# A fitted model's guesses for materials that may not exist (not first-principles results)

With ML-HSE06 + SOC, we obtain for the junction between Ga0.8125In0.1875Sb and ZnTe, pseudomorphic on GaSb(001) (remark: this method failed a lab check) a conduction band offset (ZnTe relative to In0.1875Ga0.8125Sb) of 0.7 eV. With ML-r2SCAN with hybrid band edges, we obtain for the Si–a-Sc0.7Pr0.3Si1.65 interface (remark: a learned potential made the glass; this method failed a lab check; 4f levels left out) a conduction band offset (Sc0.7Pr0.3Si1.65 relative to Si) of 1.1 eV. Calculations on the strontium–manganese anti-site defect pair in rhombohedral C2MnS6Sr in #148 (charge: 0) with ML-r2SCAN+U yield a site-exchange energy for two neighboring atoms of 1.2 eV. Calculations on Ni6Ga2O9 in P-31m with ML-r2SCAN+U yield a CBM effective mass of 0.3 m0.